# Surrogate-model predictions (not first-principles results)

formula; space group; theory; high-frequency dielectric constant
Mg2GeO4 (magnesium orthogermanate); Cmc21, orthorhombic; ML-HSE06; 3.30
C2H5O5P; P212121, orthorhombic; ML-r²SCAN; 2.37